These calculated values have been blurred a little, so none is exact

Calculations on a complex of a Te_Si substitution and a V_Si vacancy in Si-I with approximate HSE06 yield a -1/-2 level below the conduction band minimum of 0.66 eV. Calculations on Al at a site normally held by Zr immediately neighbouring an empty O lattice site in monoclinic ZrO2 in P21/c with approximate HSE06 yield a depth of the +2/+1 level below the CBM of 4.23 eV. With approximate HSE06, we obtain for the Sr_Hf-Zr_Hf pair in polar orthorhombic HfO2 a transition level below conduction band (0/-2) of 5.11 eV. With approximate HSE06, we obtain for a complex of hafnium substituting for aluminum and hafnium substituting for aluminum in θ-Al2O3 a transition level below conduction band (+2/+1) of 1.84 eV.